Surrogate-model predictions

estimated hybrid DFT (HSE06) predicts that the In_Ga–Hf_Ga complex in CuAu-I ordered In0.5Ga0.5As [P-4m2] (modeled as an ordered alloy) has a binding energy E_b (positive means attraction) for neutral pair from neutral constituents of 0 eV.

ML-estimated hybrid DFT (HSE06) gives a vacancy of Ge next to interstitial Co in alpha-quartz GeO2 [P3121] (remark: shallow levels aren't counted) a (-1/-2) thermodynamic transition level above the valence band edge of 4.31 eV.

ML-estimated hybrid DFT (HSE06) predicts that the F_i–C_i complex in m-HfO2 (remark: shallow levels aren't counted) has a (+1/0) thermodynamic transition level above the valence band edge of 3.25 eV.

estimated hybrid DFT (HSE06) gives the Cu_i–S_Ge complex in alpha-Ge a binding energy E_b (positive means attraction) for E_F at midgap of 0.71 eV.

estimated DFT (r2SCAN) predicts that migration of the Si interstitial in hexagonal La2O3 [P-3m1] (doubly negative) has a migration barrier of 1.15 eV.

estimated hybrid DFT (HSE06) gives K on Al's site next to Ti on Al's site in wurtzite AlN [P63mc] a binding energy E_b (positive means attraction) for K_Al^{0} + Ti_Al^{+1} → (K_Al–Ti_Al)^{+1} of 0.66 eV.

ML-hybrid DFT (HSE06) gives interstitial F next to interstitial Ga in wurtzite GaN [P63mc] (remark: shallow levels aren't counted) a (+2/0) thermodynamic transition level below the conduction band edge of 0.63 eV.

estimated hybrid DFT (HSE06) gives the Sn_Ge–La_Si complex in zinc blende Si0.5Ge0.5 (modeled as an ordered alloy) a binding energy E_b (positive means attraction) for La_Si^{+1} + Sn_Ge^{0} → (La_Si–Sn_Ge)^{+1} of 0.27 eV.

ML-estimated DFT (r2SCAN) predicts that migration of the Si interstitial in rhombohedral LaAlO3 [R-3c] (net charge +4) has a migration barrier of 2.29 eV.

surrogate DFT (r2SCAN) predicts that migration of the S interstitial in wurtzite ZnO [P63mc] (doubly negative) has a migration barrier of 0.95 eV.

ML-estimated hybrid DFT (HSE06) gives the Sn_Si–Ga_Si complex in β-Si3N4 (remark: shallow levels aren't counted) a (-1/-3) thermodynamic transition level above the valence band edge of 4.68 eV.

ML-estimated hybrid DFT (HSE06) gives the Y_Hf–Be_Zr complex in monoclinic ordered Hf0.5Zr0.5O2 [Pc] (modeled as an ordered alloy) (remark: shallow levels aren't counted) a (-1/-3) thermodynamic transition level below the conduction band edge of 3.78 eV.